At the ML-r2SCAN with HSE06 band edges level, Ti2Ga/diamond(001) (remark: this method failed a lab check) shows a Φ_Bn of 3.69 eV.
According to ML-r2SCAN with HSE06 band edges, Nb3Ga2/O-terminated diamond(001) (remark: this method failed a lab check) has a Φ_Bn of 3.33 eV.
At the ML-r2SCAN with HSE06 band edges level, BaSi/SiGe(001) (remark: this method failed a lab check) shows a Φ_Bn of 0.59 eV.
At the ML-r2SCAN with HSE06 band edges level, YB2 on CdSe(0001) (remark: this method failed a lab check) shows a Φ_Bn of -0.44 eV.
At the ML-r2SCAN with HSE06 band edges level, YGa2/3C-SiC(001) (remark: this method failed a lab check) shows a Φ_Bn of 0.49 eV.
At the ML-r2SCAN with HSE06 band edges level, TaAl3 on H-terminated diamond(111) (remark: this method failed a lab check) shows a Φ_Bn of 4.79 eV.
At the ML-r2SCAN with HSE06 band edges level, HfGa2 on β-Ga2O3(001) (remark: this method failed a lab check) shows a Φ_Bn of -0.05 eV.
According to ML-r2SCAN with HSE06 band edges, BaSi/ZnO(000-1) (remark: this method failed a lab check) has a Φ_Bn of 0.03 eV.
According to ML-r2SCAN with HSE06 band edges, Nb3Rh/CdS(10-10) (remark: this method failed a lab check) has a Φ_Bn of 0.07 eV.
At the ML-r2SCAN with HSE06 band edges level, Nb3Ge on SiGe(001) (remark: this method failed a lab check) shows a Φ_Bn of 0.54 eV.
At the ML-r2SCAN with HSE06 band edges level, CoIn3/AlP(110) (remark: this method failed a lab check) shows a Φ_Bn of 0.88 eV.
According to ML-r2SCAN with HSE06 band edges, ZrAl3/InGaAs2(001) (remark: this method failed a lab check) has a Φ_Bn of -0.18 eV.
According to ML-r2SCAN with HSE06 band edges, YZn12/InAlAs2(001) (remark: this method failed a lab check) has a Φ_Bn of 0.44 eV.
According to ML-r2SCAN with HSE06 band edges, YIr/InP(110) (remark: this method failed a lab check) has a Φ_Bn of 0.16 eV.
According to ML-r2SCAN with HSE06 band edges, Zr2Si/AlN(0001) (remark: this method failed a lab check) has a Φ_Bn of 2.48 eV.
At the ML-r2SCAN with HSE06 band edges level, Mo3Si/AlN(000-1) (remark: this method failed a lab check) shows a Φ_Bn of 2.36 eV.
According to ML-r2SCAN with HSE06 band edges, TiAl3/Si(110), with La segregated at the interface (remark: this method failed a lab check) has a Φ_Bn of 0.33 eV.
At the ML-r2SCAN with HSE06 band edges level, NbB2/AlN(0001) (remark: this method failed a lab check) shows a Φ_Bn of 2.88 eV.
According to ML-r2SCAN with HSE06 band edges, Ta5Si3 on ZnSe(001) (remark: this method failed a lab check) has a Φ_Bn of 1.12 eV.
According to ML-r2SCAN with HSE06 band edges, AuPb2 on 4H-SiC(0001) (remark: this method failed a lab check) has a Φ_Bn of 1.44 eV.
According to ML-r2SCAN with HSE06 band edges, MoIr3/In2AsP(001) (remark: this method failed a lab check) has a Φ_Bn of 0.01 eV.
At the ML-r2SCAN with HSE06 band edges level, YSe/GaSb(001) (remark: this method failed a lab check) shows a Φ_Bn of 0.52 eV.
At the ML-r2SCAN with HSE06 band edges level, LaRh3/AlN(0001) (remark: this method failed a lab check) shows a Φ_Bn of 2.85 eV.
According to ML-r2SCAN with HSE06 band edges, Hf2Pd on InAlP2(001) (remark: this method failed a lab check) has a Φ_Bn of 0.96 eV.
At the ML-r2SCAN with HSE06 band edges level, Pt3Pb/Si(111), with Au segregated at the interface (remark: this method failed a lab check) shows a Φ_Bn of 0.68 eV.
At the ML-r2SCAN with HSE06 band edges level, TiAl/3C-SiC(110) (remark: this method failed a lab check) shows a Φ_Bn of 0.38 eV.
At the ML-r2SCAN with HSE06 band edges level, Y3Au2/ZnS(001) (remark: this method failed a lab check) shows a Φ_Bn of 0.80 eV.
According to ML-r2SCAN with HSE06 band edges, ScB2 on 4H-SiC(0001) (remark: this method failed a lab check) has a Φ_Bn of 1.31 eV.
At the ML-r2SCAN with HSE06 band edges level, IrSn/Si(111), with In segregated at the interface (remark: this method failed a lab check) shows a Φ_Bn of 0.68 eV.
At the ML-r2SCAN with HSE06 band edges level, V3Rh/CdSe(10-10) (remark: this method failed a lab check) shows a Φ_Bn of -0.20 eV.
At the ML-r2SCAN with HSE06 band edges level, ScB12 on Si(111), with segregated H (remark: this method failed a lab check) shows a Φ_Bn of 0.40 eV.
According to ML-r2SCAN with HSE06 band edges, Hf5Sn3/Ga2AsSb(110) (remark: this method failed a lab check) has a Φ_Bn of 0.07 eV.